Estimated by a model fitted to DFT

Calculations on I-42m Cu2ZnGeS4(001) on I4/mmm BaO2(001) with estimated r2SCAN+rVV10 yield a work of separation of 0.6 J/m².

With estimated r2SCAN+rVV10, we obtain for the Fd-3m PrPt2 (110)/C2/c Pd5B2 (100) interface a work of separation of 3.12 J/m².

Calculations on the I41/a BaAu2O4 (100)/R-3m B6As (01-12) interface with estimated r2SCAN+rVV10 yield a work of separation of 3.63 J/m².

With estimated r2SCAN+rVV10, we obtain for the P213 PtAl (111)/P63/mmc InGaO3 (0001) interface (remark: this method failed a lab check: work of separation) a work of separation of 2.46 J/m².

Calculations on the Pmn21 Te2SO7 (110)/Pnma Sn2S3 (001) interface with estimated r2SCAN+rVV10 yield a work of separation of 0.27 J/m².

With estimated r2SCAN+rVV10, we obtain for I4/mmm HfH2(101) on Fm-3m Ni(100) a work of separation of 3.88 J/m².

Calculations on the Pm-3n W (100)/R-3m GeSb2Te4 (0001) interface with estimated r2SCAN+rVV10 (remark: this method failed a lab check: work of separation) yield a work of separation of 2.45 J/m².

With estimated r2SCAN+rVV10, we obtain for the Pm-3m YB6 (110)/P4mm BaTiO3 (210) interface (remark: this method failed a lab check: work of separation) a work of separation of 1.94 J/m².

Calculations on the Pm-3m VRh3 (100)/P63/mmc ZrNi3 (0001) interface with estimated r2SCAN+rVV10 yield a work of separation of 4.67 J/m².

With estimated r2SCAN+rVV10, we obtain for a film of Fe (110) on IrSi (011) (MnP structure) (remark: this method has passed no lab check, and failed one on pairs that react) a work of separation of 3.58 J/m².

With estimated r2SCAN+rVV10, we obtain for a film of Mg (0001) on MoO2 (−101) (tugarinovite structure) (remark: this method has passed no lab check, and failed one on pairs that react) a work of separation of 2.07 J/m².

Calculations on the F-43m BN (110)/Pna21 CdP2 (110) interface with estimated r2SCAN+rVV10 yield a work of separation of 0.53 J/m².

With estimated r2SCAN+rVV10, we obtain for the P63/mcm Zr5Al3C (0001)/Pnma ThS2 (001) interface (remark: this method failed a lab check: work of separation) a work of separation of 2.19 J/m².

With estimated r2SCAN+rVV10, we obtain for the Pnma NiSi (011)/P-3m1 Sc2C (01-11) interface a work of separation of 3.23 J/m².

With estimated r2SCAN+rVV10, we obtain for Cmmm Ta5B6(010) on C2/m NbTe2(20-1) a work of separation of 1.16 J/m².

Calculations on Pnma GeS(001) on P63/mmc CaIn2P2(0001) with estimated r2SCAN+rVV10 yield a work of separation of 0.89 J/m².

Calculations on the P63/mmc BN (0001)/C2/c LaNbO4 (110) interface with estimated r2SCAN+rVV10 yield a work of separation of 0.38 J/m².

Calculations on Pm-3m ThRh3(110) on Fd-3m Bi2Ru2O7(110) with estimated r2SCAN+rVV10 yield a work of separation of 3.7 J/m².

With estimated r2SCAN+rVV10, we obtain for the Fd-3m NdMg2 (110)/P-3m1 MgCl2 (0001) interface (remark: this method failed a lab check: work of separation) a work of separation of 0.24 J/m².

Calculations on the P63/mmc Pm (0001)/R-3c Cr2O3 (01-12) interface with estimated r2SCAN+rVV10 (remark: this method failed a lab check: work of separation) yield a work of separation of 2.35 J/m².

With estimated r2SCAN+rVV10, we obtain for Fd-3m HfW2(111) on Pa-3 RuTe2(111) (remark: this method failed a lab check: work of separation) a work of separation of 3.77 J/m².

Calculations on I4/mmm In(110) on Pnnm RuSb2(010) with estimated r2SCAN+rVV10 (remark: this method failed a lab check: work of separation) yield a work of separation of 1.36 J/m².

Calculations on the P-3m1 ZrS2 (0001)/C2/m AlNbO4 (001) interface with estimated r2SCAN+rVV10 yield a work of separation of 0.27 J/m².

Calculations on Pt(111) on BaWO4(101) (scheelite structure) with estimated r2SCAN+rVV10 (remark: this method failed a lab check: a work of adhesion's change between two substrates) yield a work of separation of 0.63 J/m².